Surrogate-model predictions

sapphire (Al2O3), Sb on Al's site next to interstitial F by ML-estimated HSE06 → binding energy (positive if they attract) (Sb_Al(+2) + F_i(-1) → Sb_Al–F_i(+1)) 1.25 eV
wurtzite GaN, Sb atom occupying a Ga site next to Si in place of one Ga atom by estimated HSE06 → binding energy for Sb_Ga(+2) + Si_Ga(+1) → Sb_Ga–Si_Ga(+3) -0.88 eV
B1 MgO, Sc substituting for Mg paired with Y on the Mg site by ML-estimated HSE06 (remark: shallow levels aren't counted) → energy of the 0/-1 transition below the conduction band bottom 0.11 eV
ZrO2, interstitial Mn atoms in charge state 0, monoclinic by ML-predicted r2SCAN → migration barrier 2.35 eV
wurtzite ZnO, nearest-neighbour configuration of substitutional Ge on the Zn site and the Al_Zn substitutional defect by ML-estimated HSE06 → complex binding energy, Al_Zn(+1) + Ge_Zn(0) → Al_Zn–Ge_Zn(+1) -0.02 eV
silicon, complex of Pd at a Si site and a Ni atom at an interstitial site by ML-estimated HSE06 → binding energy (Fermi level at the conduction band's bottom) 0.53 eV
4H-SiC, Pt on Si's site next to Sc on Si's site by surrogate HSE06 → reaction energy gain for Pt_Si(0) + Sc_Si(-1) → Pt_Si–Sc_Si(-1) 0.2 eV
α-quartz SiO2 (P3221), nearest-neighbour configuration of Be occupying one Si site and a vacancy left by a missing Si atom by surrogate HSE06 → binding energy (positive if they attract) (Be_Si(-1) + v_Si(0) → Be_Si–v_Si(-1)) 1.82 eV
monoclinic Ga2O3, substitutional Nb on the Ga site adjacent to C on the Ga sublattice by ML-estimated HSE06 (remark: shallow levels aren't counted) → ε(+2/+1) above the valence band maximum 3.19 eV
alpha-quartz GeO2, N_O-Nb_Ge complex by estimated HSE06 → neutral binding energy 2.53 eV
cubic In2O3, 1NN complex of a single Cu interstitial with one Cl atom in an interstitial position by ML-HSE06 → binding energy (positive if they attract) (Fermi level at mid-gap) -0.2 eV
monoclinic HfO2 (P21/c), niobium in place of one hafnium atom paired with a Fe_i interstitial by estimated HSE06 (remark: shallow levels aren't counted) → transition level above valence band (-1/-2) 5.55 eV
BN (F-43m), As on N's site next to K on B's site by surrogate HSE06 → reaction energy gain for As_N(0) + K_B(0) → As_N–K_B(0) 2.3 eV
hexagonal La2O3 (P-3m1), Ta on La's site next to interstitial H by ML-HSE06 → binding energy (positive if they attract) (Ta_La(-2) + H_i(-1) → Ta_La–H_i(-3)) 0.12 eV
CdTe (F-43m), N interstitial in charge state -1, zinc-blende by estimated HSE06 → migration barrier 1.08 eV
rutile (TiO2), Mg_Ti-Sc_Ti complex by ML-HSE06 (remark: shallow levels aren't counted) → thermodynamic charge transition level (0/-1) from the valence band 0.43 eV